Machine-learning estimates for materials that may not exist (not simulated directly).

[ML-DFT-r2SCAN] ZrSiZn2 (space group P4/mmm): ε″ (interband, 0.5 eV) = 20.2